Neural-network predictions for known or invented materials (not calculations)

ML-r²SCAN+rVV10 run on orthorhombic In₃Ta₃SeCl₁₀ [No. 42], T = 300 K finished: frequency below which heat is carried (50%) = 23.6 cm-1
ML-r²SCAN+rVV10 run on trigonal Sn₃Te₄Se₂ [No. 156] finished: width of hyperbolic range = 0.000 eV
ML-r2SCAN run on tetragonal Pd₄Ti₃Ge₄ [No. 121] finished: strongest infrared line's intensity = 1125 km/mol
ML-r²SCAN+U run on Sr3NiRh2O9 [P-3m1] finished: magnetisation = 0.375 T